Source of all values: a machine-learned model estimating the named method's output, not calculations or measurements. Some random noise has been added.

The surrogate r2SCAN meta-GGA functional places the relaxed work of separation (cost per unit area of detaching the film, with the impurity on the more favourable face) for Cr(110) deposited over an amount of O equivalent to 0.17 ML on VN(110) (remark: not checked against measurements) at about 3.2 J/m^2.
Here the work of adhesion (energy per area to part the interface into relaxed surfaces, leaving the impurity where the energy is lower) for W(110) bonded to WO₂(111) with 9.1 atoms/nm² of Ti in between (remark: this method has passed no lab check, and failed one on pairs that react) is given by surrogate r²SCAN+rVV10 as 3.4 J/m^2.
Method: surrogate r²SCAN+rVV10; property: relaxed separation energy per unit area; structure: the Nb(110)/MgTiO₃(101̄4) interface with an amount of S equivalent to 0.89 ML (remark: this method failed a lab check: a work of adhesion's change between two substrates); value: about 0.68 J/m^2.
In surrogate r2SCAN meta-GGA, the interfacial work of separation (both surfaces relaxed, impurity retained by the one that binds it more strongly) associated with the Bi(0001)/N-terminated tungsten carbide-structured TaN(101̄2) junction incorporating 12.7 atoms/nm² of S (remark: not checked against measurements) is about 0.1 J/m^2.
Checked the surrogate r2SCAN meta-GGA work of separation (relaxed, with the impurity staying on whichever surface gives the lower energy) for the Nb(110)/LiYF₄(101) stack with P at a dose of 2.2e14 cm^-2 between the layers (remark: not checked against measurements) and got about 0.44 J/m^2.
Applied to an overlayer of Au(111) on W₂C(111) with F at a coverage of 0.92 ML at the buried interface (remark: not checked against measurements), surrogate r2SCAN meta-GGA gives the impurity-modified work of separation as 0.1 J/m^2.
The entry for the Al₃Sc(111)/B-terminated VB₂(0001) interface with O impurities at 6.9e14 cm⁻² (remark: not checked against measurements) records the surrogate r2SCAN meta-GGA work of separation after relaxation as 1.8 J/m^2.
Going by surrogate r²SCAN+rVV10, the relaxed separation energy per unit area for the Os(0001)/PdCoO₂(011̄2) boundary decorated with 5.8e14 H atoms per square centimetre (remark: this method has passed no lab check, and failed one on pairs that react) should be about 1.9 J/m^2.
The work of separation after relaxation obtained with surrogate r2SCAN meta-GGA for the W(110)/WC-terminated W₂C(110) interface with 1.1e15 F atoms per square centimetre (remark: not checked against measurements) is 1.0 J/m^2.
For the relaxed interfacial work of separation for a layer of Cu(111) on a substrate of B-terminated NbB₂(0001) with C at an areal density of 6.7 nm^-2 sandwiched between them (remark: this method has passed no lab check, and failed one on pairs that react), the surrogate r²SCAN+rVV10 value is about 2.34 J/m^2.
When Ag(111) on rutile-structured TiO₂(110) with Mg at a coverage of 0.69 ML trapped beneath the film (remark: not checked against measurements) is treated with surrogate r2SCAN meta-GGA, the relaxed work of separation (cost per unit area of detaching the film, with the impurity on the more favourable face) is 1.82 J/m^2.
